Estimates, from a fitted model

Columns: ML-estimated band gap [eV]; ML-estimated indentation hardness [GPa]; ML-estimated static dielectric constant
Bi0.45Dy0.55VO4 is 2.66, 5.3, 22
Li0.97InAg0.03Se2 is 2.59, 1.60, 9
Rb3Ce6Si2ClO14 is 3.39, 6.6, 13
Fe6.66Mg0.28Si2.4Ti1.6O16 is 2.08, 7.8, 15
KP3(SO6)2 is 6.22, 3.69, 6.5
Sb2S5 is 1.91, 0.90, 43
LiCuSb0.95Ta0.05O4 is 2.71, 7.1, 11
Sr2YZr2VO10 is 3.00, 8.3, 23
AlTl0.92Ag0.08Se2 is 2.03, 1.02, 23
SrCdGeSe4 is 2.45, 2.17, 11
Co3Te0.24Se3.76 (C2/m, #12) is 0.27, 4.03, 18
RbNi2Cl5 is 3.24, 1.31, 5.3
Gd1.9La0.1Sn2O7 is 4.90, 12.3, 18
La1.47Y0.53O3 is 5.21, 6.5, 17
Ho3Tm2Au3O12 is 2.27, 7.7, 14
Sr3S3ClO8 is 5.40, 2.62, 9
RbCeGeSe4 is 2.08, 1.84, 10
CsMgF3 is 10.45, 2.14, 7.2
KCdC3N3O3 is 4.72, 2.02, 5.6
Ga1.5Sb0.5Te0.3 is 0.61, 2.34, 18
Ti0.5Co0.5BrO is 2.34, 3.16, 9
AgB(VO3)4 is 1.83, 5.9, 11
In0.85Sb0.15I3O9 is 3.77, 2.97, 12
Y0.85Zr0.15NiSb is 0.33, 6.2, 22
Bi1.71Sb0.29Se3 is 0.58, 0.97, 100
Rb5Al3Zn3Si7O24 is 6.55, 7.0, 6.5
Sr3Tb4O9 is 5.08, 6.7, 20
KCu2O2 (Pnma, #62) is 2.09, 2.49, 9
AgCd0.99Zn0.01AsS3 is 2.13, 1.43, 13
KSmGeS4 is 3.10, 2.23, 11
Hf0.04P0.96 is 0.82, 4.25, 14
Tl2Cu2SnO4 is 1.80, 2.55, 17